Estimates from a network trained on simulations for materials that may not exist (not first-principles results)

[ML-r2SCAN] RaPa2N4 [Fd-3m]: optical dielectric constant calculated with r2SCAN = 7.0
[ML-HSE06] Al7 Fe1 O24 Sc4 Y4 [I41/a]: high-frequency dielectric constant = 3.7
[ML-r2SCAN and r2SCAN+rVV10] Cs2 Hg1 O2 [Pbam]: high-frequency dielectric constant = 3.3
[ML-r2SCAN and r2SCAN+rVV10] In1 Rb1 S1 Se3 Y2 [C222]: high-frequency dielectric constant = 6.4
[ML-HSE06, on the structure from r2SCAN] Ga1 O3 Sb1 [Pcca]: electronic contribution to the relative permittivity at the HSE06 level = 4.3
[ML-r2SCAN] Bi1 Br1 Cd1 Te2 [C2/m]: high-frequency dielectric constant = 11
[ML-r2SCAN] Al6 Ca4 Cl4 O41 Pb15 [P21/m]: optical dielectric constant calculated with r2SCAN = 4.9
[ML-HSE06] Ba2 In1 S5 Y1 [Cmc21]: high-frequency dielectric constant = 5.1
[ML-r2SCAN] Ag3 Ge1 S8 Y3 [R-3m]: high-frequency dielectric constant = 7.3
[ML-r2SCAN] Ag2 B1 Ba1 Ca4 Ga1 Se9 [I-4]: high-frequency dielectric constant = 6.1
[ML-HSE06] O7 Sr3 Ti2 [Fmm2]: high-frequency dielectric constant = 4.4
[ML-HSE06] As1 K2 Na1 Nb1 O7 Rb1 [C2]: high-frequency dielectric constant = 2.8
[ML-HSE06] Cs2 O6 Os1 Rb3 [C2/m]: high-frequency dielectric constant = 3.8
[ML-r2SCAN+U and HSE06] As2 O7 Zn3 [Cmc21]: high-frequency dielectric constant = 3.6
[ML-HSE06] Ag1 Ga4 Rb3 S8 [P212121]: high-frequency dielectric constant = 4.3
[ML-r2SCAN] Ac1 Ga1 O3 [Pm-3m]: high-frequency dielectric constant = 4.5